Surrogate-model predictions

With surrogate r²SCAN, we obtain for diffusion of the Cd_Al-v_Al complex in corundum alumina (space group R3̄c, no. 167) (charge state -3) a migration barrier of 2.52 eV. Calculations on Feᵢ diffusion in α-quartz silica (space group P3₂21, no. 154) (charge state 0) with surrogate r²SCAN yield a migration barrier of 0.29 eV. With ML-estimated HSE06, we obtain for W migration by the vacancy mechanism in SiC (space group F-43m) (3C, on C's site, paired with a vacancy of C, charge -1) a migration barrier of 4.6 eV. With ML-r²SCAN, we obtain for Mnᵢ diffusion in ordered zincblende InGaAs₂ (space group P4̄m2, no. 115) (charge state +1) a migration barrier of 0.43 eV. Calculations on Bᵢ diffusion in rutile germanium dioxide (space group P4₂/mnm, no. 136) (charge state +3) with estimated r²SCAN yield a migration barrier of 0.9 eV. Calculations on diffusion of the Li_In-v_In complex in bixbyite indium oxide (space group Ia3̄, no. 206) (charge state -5) with surrogate r²SCAN yield a migration barrier of 1.62 eV. Calculations on Sbᵢ diffusion in wurtzite aluminum nitride (space group P6₃mc, no. 186) (charge state +5) with ML-r²SCAN yield a migration barrier of 3.28 eV. Calculations on Taᵢ diffusion in β-gallium oxide (space group C2/m, no. 12) (charge state +4) with surrogate HSE06 yield a migration barrier of 1.54 eV. With ML-estimated r²SCAN, we obtain for Co migration by the interstitial mechanism in TiO2 (space group P42/mnm) (rutile, charge 0) a migration barrier of 0.5 eV. Calculations on diffusion of the Cl_O-v_O complex in zircon-type ZrSiO₄ (space group I4₁/amd, no. 141) (charge state +1) with estimated r²SCAN yield a migration barrier of 4.13 eV. With ML-predicted HSE06, we obtain for Cuᵢ diffusion in zincblende boron nitride (space group F4̄3m, no. 216) (charge state +2) a migration barrier of 1.08 eV. Calculations on Snᵢ diffusion in diamond-cubic silicon (space group Fd3̄m, no. 227) (charge state +1) with estimated r²SCAN yield a migration barrier of 1.12 eV. With surrogate r²SCAN, we obtain for diffusion of the S_Te-v_Te complex in zincblende zinc telluride (space group F4̄3m, no. 216) (charge state -2) a migration barrier of 2.13 eV. With ML-r²SCAN, we obtain for diffusion of the Si_C-v_C complex in rocksalt tantalum carbide (space group Fm3̄m, no. 225) a migration barrier of 4.24 eV. Calculations on Teᵢ diffusion in rhombohedral yttrium oxyfluoride (space group R3̄m, no. 166) (charge state +2) with estimated r²SCAN yield a migration barrier of 1.59 eV. With ML-r²SCAN, we obtain for Siᵢ diffusion in tetragonal zirconia (space group P4₂/nmc, no. 137) (charge state -2) a migration barrier of 1.33 eV. Calculations on Beᵢ diffusion in zincblende cadmium telluride (space group F4̄3m, no. 216) (charge state +2) with ML-HSE06 yield a migration barrier of 0.65 eV. With ML-predicted r²SCAN, we obtain for Pdᵢ diffusion in zincblende boron arsenide (space group F4̄3m, no. 216) (charge state 0) a migration barrier of 1.13 eV. Calculations on Sᵢ diffusion in zincblende gallium phosphide (space group F4̄3m, no. 216) (charge state 0) with ML-predicted HSE06 yield a migration barrier of 1 eV. With estimated HSE06, we obtain for Ptᵢ diffusion in zincblende indium phosphide (space group F4̄3m, no. 216) (charge state +1) a migration barrier of 0.61 eV. Calculations on diffusion of the Be_Hf-v_Hf complex in polar orthorhombic hafnium oxide (space group Pca2₁, no. 29) (charge state -6) with ML-estimated r²SCAN yield a migration barrier of 2.01 eV. Calculations on Ge migration by the interstitial mechanism in CaF2 (space group Fm-3m) (fluorite-type, charge 0) with ML-predicted r²SCAN yield a migration barrier of 0.79 eV. Calculations on P migration by the interstitial mechanism in MgO (space group Fm-3m) (rock-salt, charge +5) with ML-r²SCAN yield a migration barrier of 3.38 eV. With ML-estimated r²SCAN, we obtain for diffusion of the Al_Si-v_Si complex in fluorite-type nickel disilicide (space group Fm3̄m, no. 225) a migration barrier of 1.77 eV.